# Surrogate-model predictions for possibly hypothetical materials

We ran ML-DFT (r2SCAN) on ScRh3 deposited on InAlAs2(110) and found that its interface energy is 0.0 J/m².
We ran ML-DFT (r2SCAN) on CaSi deposited on AlP(110) and found that its interface energy is -0.1 J/m².